Machine-learning estimates, not calculations

Formula; Functional; Remark; Work of separation (WoS) [J/m2]
Co₂FeAl(110) on a KHoS₂(101̄4) substrate; surrogate r2SCAN+rVV10; this method failed a lab check: work of separation; 1.31
ZrTe₃(001) on an AuBr(001) substrate; surrogate r2SCAN+rVV10; this method failed a lab check: work of separation; 0.22
SrO₂(001) on a TmN(100) substrate; surrogate r2SCAN+rVV10; -; 1.66
C2/c Pd5B2(100) on Im-3m Na(110); surrogate r2SCAN+rVV10; -; 1.82
TaSe₃(102̄) on a Pt₂Si(101) substrate; surrogate r2SCAN+rVV10; -; 0.97
Fm-3m PrH2(111) on I41/a CaWO4(101); surrogate r2SCAN+rVV10; this method failed a lab check: work of separation; 0.74
BaO₂(001) on a Ho₂O₂Se(0001) substrate; surrogate r2SCAN+rVV10; -; 0.64
P-3m1 MgBe2N2(0001) on F-43m ZnSe(111)B; surrogate r2SCAN+rVV10; -; 0.6
Rh(110) on an Y₄C₅(010) substrate; surrogate r2SCAN+rVV10; -; 4.71
BaNbO₃(110) on a LiC(101) substrate; surrogate r2SCAN+rVV10; this method failed a lab check: work of separation; 1.29
β-Co(111) on a TaNi₂(110) substrate; surrogate r2SCAN+rVV10; -; 4.58
WB₂(0001) on a MgO(100) substrate; surrogate r2SCAN+rVV10; this method failed a lab check: work of separation; 1.04
Nb₆C₅(111̄) on a hexagonal MoTe₂(0001) substrate; surrogate r2SCAN+rVV10; this method failed a lab check: work of separation; 1.28
NbO(100) on a CaSe(100) substrate; surrogate r2SCAN+rVV10; this method failed a lab check: work of separation; 1.36
Fdd2 Sr3P4(010) on F-43m SiGe(110); surrogate r2SCAN+rVV10; -; 1.23
P63/mmc Ta2AlC(0001) on P42/mnm SnO2(100); surrogate r2SCAN+rVV10; this method failed a lab check: work of separation; 4.49
Sn(100) on a Pb(111) substrate; surrogate r2SCAN+rVV10; -; 0.98
R-3c Zr3O(10-11) on I-42d ZnGeP2(100); surrogate r2SCAN+rVV10; this method failed a lab check: work of separation; 3.27
Th(100) on a SrCaSn(100) substrate; surrogate r2SCAN+rVV10; this method failed a lab check: work of separation; 0.97
Pm-3m ScRh3(100) on R-3m NaN3(01-12); surrogate r2SCAN+rVV10; this method failed a lab check: work of separation; 0.91
ZrB₂(0001) on a MgCl₂(0001) substrate; surrogate r2SCAN+rVV10; this method failed a lab check: work of separation; 0.24
Pm-3m TiTc(110) on R-3m KLaTe2(01-12); surrogate r2SCAN+rVV10; this method failed a lab check: work of separation; 1.29
BeSiN₂(100) on a HfSiO₄(110) substrate; surrogate r2SCAN+rVV10; -; 1.23
ZrTe₅(010) on a Tl₂PtCl₆(111) substrate; surrogate r2SCAN+rVV10; this method failed a lab check: work of separation; 0.2